Surrogate-model predictions

Calculations on the boron–arsenic complex (BHf–AsO) in ferroelectric orthorhombic hafnium oxide with ML-predicted DFT-HSE06 yield a binding energy (positive if they attract) (between neutral defects) of 3.85 eV.
With ML-estimated DFT-HSE06, we obtain for a complex of a vanadium interstitial and a silver-on-silicon substitution in α-quartz silica (P3₂21) a binding energy (positive if they attract) (Ag_Si(-2) + vanadium_i(+1) → Ag_Si–vanadium_i(-1)) of 4.26 eV.